{"formula": "Cu2PtCl6", "sg": "P-62m", "xc": "ML-r2SCAN+rVV10", "hole mass [m_e]": 4.7}
{"formula": "Rb3VBr6", "sg": "P21/c", "xc": "ML-r2SCAN+U+rVV10", "hole mass [m_e]": 14.7}
{"formula": "MnCrTc2Te2O12", "sg": "R-3", "xc": "ML-DFT (r2SCAN)", "hole mass [m_e]": 6.7}
{"formula": "Ba2Nd4Cu2Ge2S3O10", "sg": "P21", "xc": "ML-DFT (r2SCAN)", "hole mass [m_e]": 3.22}
{"formula": "Tl2SbF5", "sg": "Cmcm", "xc": "ML-r2SCAN+rVV10", "hole mass [m_e]": 2.14}
{"formula": "CsScTe2", "sg": "P63/mmc", "xc": "ML-r2SCAN+rVV10", "hole mass [m_e]": 0.52}
{"formula": "CsAlAs2Se3S4", "sg": "C2", "xc": "ML-r2SCAN+rVV10", "hole mass [m_e]": 2.00}
{"formula": "Ba(H2Se)(SeH)2", "sg": "Pmc21", "xc": "ML-r2SCAN+rVV10", "hole mass [m_e]": 2.04}